Task: estimate the ML-r²SCAN result for Ba3Pt4As4 (barium platinum arsenide) (I4/mmm) (remark: probably metallic, and in good metals electrons carry most of the heat).
Answer: lower limit of lattice thermal conductivity 0.50 W/(m·K)

Task: estimate the ML-r²SCAN result for La4SiTe3 (I4/mmm).
Answer: magnetic moment per atom 0.00 μB/atom

Q: What does ML-r2SCAN+U give for Sr7Cu8NiO16 (Amm2)?
A: The magnetization is 0.00 T.

Q: What does ML-r2SCAN+SOC give for LiSr3NbO6 (lithium strontium niobium oxide) (R-3c)?
A: The spin-splitting parameter α of the valence band is 0.000 eV Å.

Q: What does ML-r²SCAN give for a neutral O vacancy defect in Zr4CuO2 (zirconium copper oxide) (Cmcm)?
A: The change in net magnetic moment per vacancy is 0.00 μB.

Q: What does ML-r²SCAN give for intermetallic NiInGa (F-43m)?
A: The mean atomic volume is 17 Å^3/atom.

Task: estimate the ML-r2SCAN+rVV10 result for SnCdSbP (Cc).
Answer: calculated density 5.4 g/cm3

Q: What does ML-r²SCAN give for the (102) surface of Y2MoO6 (I-42m) (from the bulk band edges)?
A: The electron affinity χ is 3.2 eV.